# Properties predicted by machine learning for real and hypothetical materials

| formula | symmetry | functional | electronic permittivity by r2SCAN |
|---|---|---|---|
| Sr4Sb2Te | No. 122 | ML-r²SCAN | 7.88 |